crystal; space group; theory; ionization potential (IP) [eV]
(0 1 0) monoclinic NbTeBr3 surface; P2/c, monoclinic; ML-r²SCAN+rVV10; 5.52